Machine-learning estimates (not first-principles results).

We ran ML-r2SCAN+rVV10 on Au11Sb10 (I-4m2) and found that its rigidity modulus is 18.9 GPa. We ran ML-DFT (r2SCAN) on hafnium zinc boride (Hf2ZnB2) (Cmmm) and found that its plasma frequency is 4.17 eV. When NaxAg1−xNbO3 (x = 0.5)/PbTiO3 on a (001) PbSnO3 substrate is calculated with an ML model of a dielectric-dependent hybrid + spin-orbit coupling (remark: this method failed a lab check), the conduction band step from Na0.5Ag0.5NbO3 to PbTiO3 is 0.25 eV. We ran ML-DFT (r2SCAN) on a Sc3Os gate on a-HfO2 (remark: a learned potential made the glass; this method failed a lab check) and found that its effective metal work function is 3.34 eV. We ran ML-r2SCAN with HSE06 band edges on interstitial H (H(i)) in CsSeS3 (C2) (Δμ at the growth limit of lowest defect ΔH_f) (remark: further charges may be stable) and found that its formation energy with the Fermi level at midgap is 1.21 eV. We ran ML-r2SCAN+rVV10 on amorphous Hf85Sc12Y3 oxide (remark: a learned potential made the glass) and found that its modulus of elasticity is 149 GPa. When Li2BiTaO6 (P2221) is calculated with ML-hybrid DFT (HSE06), the predicted electronic band gap is 3.12 eV. We ran ML-DFT (r2SCAN) on the interchange of one Ge atom and one Zn atom in ZnGeF6 (P-31c) (charge: 0) and found that its total energy change on exchanging the positions of two nearby atoms is 2.60 eV.